Estimates, from a fitted model

ML-estimated average atomic volume [Å³ per atom]
BaGeAs<sub>2</sub>O<sub>8</sub> = 13.90
CsTi<sub>0.7</sub>W<sub>1.3</sub>O<sub>6</sub> = 15.56
CeCl₃H₁₀O₃Si₂ = 14.04
ScClO = 17.89
Na3IrO4Cl = 15.44
LaHo<sub>2</sub>TaO<sub>7</sub> = 13.74
Tl<sub>3</sub>TaTe<sub>4</sub> = 34.4
NaH<sub>5</sub>C<sub>6</sub>N<sub>2</sub>O<sub>5</sub> = 10.17
TiO<sub>0.5</sub>S<sub>0.5</sub> = 12.67
MgAl4As4Se = 23.2
TmGe₃Ag₂ = 19.17
PW<sub>2</sub> = 14.28
K<sub>3</sub>FeMo<sub>3</sub>O<sub>12</sub> = 16.87
Ba3CdPtO6 = 16.07
LiLaS2O8 = 12.33
Li<sub>3</sub>YPd<sub>2</sub> = 17.09
Mn<sub>0.98</sub>V<sub>0.02</sub>B = 8.59
Dy<sub>4</sub>ZrSi<sub>2</sub>Se<sub>4</sub>O<sub>8</sub> = 16.57
monoclinic C<sub>4</sub>SeCl<sub>4</sub>O<sub>2</sub> (C2/c) = 19.80
CaV4O8 (R-3m) = 12.02
Cu8SnS6 = 16.79
Ba<sub>4</sub>Ti<sub>2</sub>PtS<sub>10</sub> = 24.8
CuAlTe<sub>1.9</sub>Se<sub>0.1</sub> = 26.8
TmNaTe<sub>2</sub> = 30.8
AlPbClO4 = 15.33
ScH<sub>4</sub>P<sub>2</sub>O<sub>7</sub>N = 10.65
RbBaCS<sub>3</sub>F = 25.2
CsNdMo<sub>2</sub>O<sub>8</sub> = 16.49
La2Ge4CN6 = 14.54
Ti6Hg4CdBr4S6N6 = 19.59
Sn6BI12 (R-3) = 38.0
CoI3 = 33.9